Estimated by a model fitted to DFT

{"formula": "PrPt2(111) deposited on ScPd3(111)", "xc": "ML-predicted r2SCAN+rVV10", "interface separation energy [J/m2]": 3.24}
{"formula": "tungsten monoboride (001) deposited on CuNbO3(110)", "xc": "ML-predicted r2SCAN+rVV10", "remark": "this method failed a lab check: work of separation", "interface separation energy [J/m2]": 1.53}
{"formula": "Fm-3m InTe(100) on Fd-3m TiW(100) [bcc (100)]", "xc": "ML-predicted r2SCAN+rVV10", "interface separation energy [J/m2]": 2.51}
{"formula": "hafnium disulfide (0001) deposited on gallium phosphide (110)", "xc": "ML-predicted r2SCAN+rVV10", "interface separation energy [J/m2]": 0.23}
{"formula": "ScPt3(100) deposited on SRO(010)", "xc": "ML-predicted r2SCAN+rVV10", "interface separation energy [J/m2]": 4.05}
{"formula": "Fm-3m LaSe(100) on Fm-3m ThN(111)", "xc": "ML-predicted r2SCAN+rVV10", "interface separation energy [J/m2]": 1.58}
{"formula": "PdHg(101) deposited on nickel(II) sulfide (11-20)", "xc": "ML-predicted r2SCAN+rVV10", "interface separation energy [J/m2]": 1.35}
{"formula": "Pna21 ZnGeN2(100) on Pnma Ca2SiO4(110)", "xc": "ML-predicted r2SCAN+rVV10", "interface separation energy [J/m2]": 1.09}
{"formula": "Ta4N5(100) deposited on beryllium oxide (11-20)", "xc": "ML-predicted r2SCAN+rVV10", "remark": "this method failed a lab check: work of separation", "interface separation energy [J/m2]": 1.33}
{"formula": "NbIr(100) deposited on yttrium disilicate (110)", "xc": "ML-predicted r2SCAN+rVV10", "remark": "this method failed a lab check: work of separation", "interface separation energy [J/m2]": 1.76}
{"formula": "CuAu(101) on Si-ended CoSi(111) (FeSi structure)", "xc": "ML-predicted r2SCAN+rVV10", "remark": "this method has passed no lab check, and failed one on pairs that react", "work of interfacial separation per unit area [J/m2]": 2.9}
{"formula": "rhodium(111) deposited on potassium hexachlorostannate (111)", "xc": "ML-predicted r2SCAN+rVV10", "remark": "this method failed a lab check: work of separation", "interface separation energy [J/m2]": 0.78}
{"formula": "Pnnm CuSe2(001) on P-31m CaSb2O6(11-20)", "xc": "ML-predicted r2SCAN+rVV10", "remark": "this method failed a lab check: work of separation", "interface separation energy [J/m2]": 0.72}
{"formula": "niobium phosphide (103) deposited on hexagonal cobalt(0001)", "xc": "ML-predicted r2SCAN+rVV10", "interface separation energy [J/m2]": 3.66}
{"formula": "molybdenum disilicide (110) deposited on hexagonal carbon(0001)", "xc": "ML-predicted r2SCAN+rVV10", "interface separation energy [J/m2]": 0.49}
{"formula": "Fm-3m ThSe(100) on Pm-3m YPd3(100)", "xc": "ML-predicted r2SCAN+rVV10", "interface separation energy [J/m2]": 2.9}
{"formula": "hexagonal gallium nitride (11-20) deposited on copper aluminum disulfide (110)", "xc": "ML-predicted r2SCAN+rVV10", "interface separation energy [J/m2]": 0.68}
{"formula": "niobium diarsenide (20-1) deposited on silver copper sulfide (100)", "xc": "ML-predicted r2SCAN+rVV10", "remark": "this method failed a lab check: work of separation", "interface separation energy [J/m2]": 0.96}
{"formula": "holmium(10-10) deposited on Pd5B2(100)", "xc": "ML-predicted r2SCAN+rVV10", "interface separation energy [J/m2]": 3.86}
{"formula": "P63/mmc Ti(10-10) on P63/mmc Ta4AlC3(0001)", "xc": "ML-predicted r2SCAN+rVV10", "interface separation energy [J/m2]": 4.55}
{"formula": "manganese antimonide (10-10) deposited on hexagonal zinc sulfide (10-10) [4H polytype]", "xc": "ML-predicted r2SCAN+rVV10", "remark": "this method failed a lab check: work of separation", "interface separation energy [J/m2]": 0.51}
{"formula": "P63/mmc AuSn(10-10) on I4/mmm Sr2ZnN2(001)", "xc": "ML-predicted r2SCAN+rVV10", "remark": "this method failed a lab check: work of separation", "interface separation energy [J/m2]": 0.87}
{"formula": "TmIn3(100) deposited on zirconium silicon selenide (001)", "xc": "ML-predicted r2SCAN+rVV10", "interface separation energy [J/m2]": 0.95}
{"formula": "YPt2(111) deposited on Pd3Sn(100)", "xc": "ML-predicted r2SCAN+rVV10", "interface separation energy [J/m2]": 3.87}
{"formula": "gold(001) in contact with rutile-structured magnesium fluoride (101)", "xc": "ML-predicted r2SCAN+rVV10", "remark": "this method failed a lab check: a work of adhesion's change between two substrates", "work of interfacial separation per unit area [J/m2]": 0.47}
{"formula": "Fd-3m C(111) on P-3m1 BaMg2P2(10-11)", "xc": "ML-predicted r2SCAN+rVV10", "interface separation energy [J/m2]": 1.2}
{"formula": "rhodium(III) sulfide (100) deposited on barium stannate (110)", "xc": "ML-predicted r2SCAN+rVV10", "interface separation energy [J/m2]": 1.29}
{"formula": "Fm-3m TbTe(100) on F-43m YNiBi(100)", "xc": "ML-predicted r2SCAN+rVV10", "remark": "this method failed a lab check: work of separation", "interface separation energy [J/m2]": 1.58}
{"formula": "magnesium(0001) deposited on lead(II) oxide (100)", "xc": "ML-predicted r2SCAN+rVV10", "remark": "this method failed a lab check: work of separation", "interface separation energy [J/m2]": 0.31}
{"formula": "antimony(0001) in contact with fluorite-structured thorium dioxide (111)", "xc": "ML-predicted r2SCAN+rVV10", "remark": "this method failed a lab check: a work of adhesion's change between two substrates", "work of interfacial separation per unit area [J/m2]": 0.32}
{"formula": "Pm-3m TbZn(111) on Pm-3m TiTc(100)", "xc": "ML-predicted r2SCAN+rVV10", "interface separation energy [J/m2]": 3.81}
{"formula": "dirhodium phosphide (110) deposited on HoTl(100)", "xc": "ML-predicted r2SCAN+rVV10", "interface separation energy [J/m2]": 3.8}